Predictions of a model fitted to DFT for known or invented materials.

Compound & Space group & Case & Method & Result \\
\hline
Ag$_3$S$_8$SbY$_3$ & R$\bar{3}$m & - & ML-r2SCAN meta-GGA & Young's modulus 55 GPa \\
cerium silicide (Ce$_2$Si) & I4/mcm & - & ML-r2SCAN meta-GGA & Debye temperature 245 K \\
Sr-Mg-Al compound SrMg$_6$Al$_4$ & P$\bar{6}$m2 & - & ML-r2SCAN meta-GGA & interband ε2 (1 eV) 50.9 \\
praseodymium holmium sulfide (PrHo$_3$S$_6$) & P2$_1$/m & - & ML-r2SCAN meta-GGA & Debye temperature of the mean phonon frequency 351 K \\
HfWV4 & F222 & - & ML-r2SCAN meta-GGA & transverse sound speed 1.97 km/s \\
calcium chromium niobium oxide (Ca$_2$CrNbO$_6$) & P6$_3$/mmc & (10$\bar{1}$0) slab & ML-r2SCAN+U & tensile surface stress averaged over directions 0.55 N/m \\
Ba-Cu-Al compound BaCu$_5$Al$_2$ & Immm & - & ML-r2SCAN meta-GGA & reflectance (633 nm) 77.2 % \\
Pd4Zn8Ti & Pmm2 & - & ML-r2SCAN meta-GGA & absorption of a small sphere in water (700 to 1350 nm) 4.07 μm²/μm³ \\